Q: What does ML-r2SCAN give for trigonal SrZrB₂O₆ [P3̄1c]?
A: The r2SCAN high-frequency relative permittivity is 3.2.

Q: What does ML-r2SCAN give for RaPO2(AsO4) [P212121]?
A: The r2SCAN high-frequency relative permittivity is 2.8.

Q: What does ML-HSE06, on the structure from r²SCAN+U give for tetragonal CdCaO₂ [I4₁/amd]?
A: The ion-clamped dielectric constant is 4.1.

Task: estimate the ML-HSE06 result for YBiO3 [P63cm].
Answer: ion-clamped dielectric constant 4.5

Task: estimate the ML-HSE06 result for monoclinic SnCaNa₃K₇Cl₁₄ [P2₁/c].
Answer: ion-clamped dielectric constant 2.5

Task: estimate the ML-HSE06 result for monoclinic V₂MgO₆ [C2/m].
Answer: ion-clamped dielectric constant 4.2

Q: What does ML-HSE06 give for CdCr2O4 [Pmmn]?
A: The ion-clamped dielectric constant is 4.4.

Task: estimate the ML-r2SCAN result for triclinic GaMg₄Ca₂N₅ [P1̄].
Answer: ion-clamped dielectric constant 5.2

Task: estimate the ML-r²SCAN+U and HSE06 result for monoclinic Fe₂CrTi₅LaO₁₄ [P2₁].
Answer: ion-clamped dielectric constant 5.4

Task: estimate the ML-r2SCAN result for triclinic Sn₃Ag₂Sc₃FrS₉ [P1̄].
Answer: r2SCAN high-frequency relative permittivity 8

Q: What does ML-HSE06 give for Sr2VO4F [Pbcm]?
A: The ion-clamped dielectric constant is 2.9.

Q: What does ML-HSE06 give for monoclinic SnCa₂O₄ [Pm]?
A: The ion-clamped dielectric constant is 3.5.

Task: estimate the ML-r2SCAN result for monoclinic Al₄MgS₇ [Cc].
Answer: r2SCAN high-frequency relative permittivity 4.2

Q: What does ML-r²SCAN and r²SCAN+rVV10 give for monoclinic YBaBSe₄ [P2₁/m]?
A: The ion-clamped dielectric constant is 6.3.

Q: What does ML-r2SCAN give for hexagonal Cu₃ZnHf₃LuO₈ [P6₃/mmc]?
A: The ion-clamped dielectric constant is 6.0.

Task: estimate the ML-HSE06, on the structure from r²SCAN result for triclinic C₂₁H₁₅NS [P1̄].
Answer: electronic contribution to the relative permittivity at the HSE06 level 3.2

Q: What does ML-r2SCAN give for CaInS4N7 [P63mc]?
A: The r2SCAN high-frequency relative permittivity is 4.1.

Task: estimate the ML-r²SCAN and HSE06 result for orthorhombic Sn₇GeIr₈F₄₈ [Pbam].
Answer: ion-clamped dielectric constant 2.8

Task: estimate the ML-r²SCAN and PBEsol+U result for triclinic Cr₃Al₂AgSe₈ [P1].
Answer: ion-clamped dielectric constant 12

Q: What does ML-r2SCAN give for orthorhombic BiCd₂O₆Ta [Cmc2₁]?
A: The ion-clamped dielectric constant is 4.3.

Task: estimate the ML-r2SCAN result for orthorhombic Ti₂YLiO₆ [Pmc2₁].
Answer: ion-clamped dielectric constant 5.1

Q: What does ML-r2SCAN give for rhombohedral RaGeF₆ [R3̄]?
A: The ion-clamped dielectric constant is 2.3.

Q: What does ML-HSE06 give for orthorhombic KLiSi₂Bi₂O₈ [Pnma]?
A: The ion-clamped dielectric constant is 3.4.

Q: What does ML-r2SCAN give for MnZnInAsS2 [P2/c]?
A: The ion-clamped dielectric constant is 8.